* C12H10Cu2Pa4O8 (space group P21/c): ML-r2SCAN+rVV10 ΔH<sub>f</sub> -1.09 eV/atom
* Y<sub>2</sub>Ca<sub>3</sub>Ge<sub>5</sub>(110) surface (space group Pnma): ML-r2SCAN meta-GGA work function Φ 3.33 eV
* Y<sub>49</sub>O<sub>6.1</sub>N<sub>44.9</sub> glass: ML-r2SCAN with HSE06's shift (remark: a learned potential made the glass; this method failed a lab check) predicted Tauc optical gap 2.61 eV
* Au<sub>4</sub>Sn<sub>5</sub>Al<sub>11</sub>La<sub>6</sub> (space group Pmm2): ML-r2SCAN meta-GGA ω<sub>p</sub> 2.82 eV
* NiCuCaTe<sub>3</sub> (space group P3): ML-r2SCAN meta-GGA ΔH<sub>f</sub> -0.62 eV/atom
* TiO<sub>5</sub>Cr (space group C2/c): ML-r2SCAN meta-GGA m<sub>h</sub>* 2.65 m0
* Pb<sub>0.5</sub>Ba<sub>0.5</sub>ZrO<sub>3</sub>/SrSnO<sub>3</sub> interface, coherently strained to (001)-oriented PbTiO<sub>3</sub>: an ML model of a dielectric-dependent hybrid + spin-orbit coupling (remark: this method failed a lab check) CBO (SrSnO<sub>3</sub> − Ba<sub>0.5</sub>Pb<sub>0.5</sub>ZrO<sub>3</sub>) -0.81 eV
* BaTi2O5 (space group C2/m): ML-r2SCANh electronic part of the relative permittivity (ε<sub>el</sub>) 4.72
* InTeO<sub>3</sub>F (space group P2<sub>1</sub>/c), indium–tellurium anti-site defect pair, charge: 0: ML-r2SCAN+rVV10 energy required to interchange two atoms on nearby lattice sites 2.43 eV
* TaO_x-inserted amorphous SiO<sub>2</sub>/HfO<sub>2</sub> at a cation dose of 3.6×10¹⁴ cm⁻²: ML-r2SCAN meta-GGA (remark: a learned potential made the glass; this method failed a lab check; the HfO2 is largely crystalline) threshold voltage shift -0.220 V
* Nb3TiN4 (space group Pm-3m), (100) surface: ML-RPBE DFT (RPBE) adsorption energy for H* -0.05 eV
* Cu<sub>2</sub>Hf<sub>2</sub>Sc<sub>3</sub>Sb(110) surface (space group Cmcm): ML-r2SCAN meta-GGA work function Φ 3.47 eV